Calculated results with some random noise added

{"compound": "4H-SiC", "space_group": "P63mc", "system": "As on Si's site next to P on Si's site", "method": "approximate hybrid DFT (HSE06)", "(2+/0) CTL above the VBM [eV]": 2.99}
{"compound": "monoclinic HfO2", "system": "Ca at the Hf position adjacent to F at the O position (Ca_Hf–F_O)", "method": "approximate hybrid DFT (HSE06)", "binding energy of the complex (positive = bound) for Ca_Hf (q = -2) + F_O (q = +1) ⇌ (Ca_Hf–F_O) (q = -1) [eV]": 0.73}
{"compound": "beta-Ga2O3", "system": "Zr at the Ga position adjacent to a vacant Ga site (Zr_Ga–Va_Ga)", "method": "approximate hybrid DFT (HSE06)", "remark": "the host may rearrange around Zr_Ga–v_Ga(+1); Zr_Ga–v_Ga can rearrange into a lower defect", "(+/0) CTL above the VBM [eV]": 1.79}
{"compound": "wurtzite GaN", "system": "vacancy-mediated Zr diffusion on the Ga sublattice, charge state -2", "method": "approximate DFT (r2SCAN)", "migration barrier for 3D diffusion [eV]": 3.04}